| Formula | Symmetry | System | Functional | Remark | Result |
|---|---|---|---|---|---|
| Li2Y6Ge3C | P2/m | (30-1) surface | ML-DFT (r2SCAN) | - | surface energy 1.0 J/m2 |
| Ge6AsH3 | Cmc21 | - | ML-HSEsol | - | static permittivity 11 |
| K₄Ti₄I₆Br₆O | C2/c | - | ML-r2SCAN+U+rVV10 | - | shear modulus 8 GPa |
| amorphous B58Ca26Sr16 oxide | - | - | ML-r2SCAN+rVV10 | a learned potential made the glass | density 3.0 g/cm³ |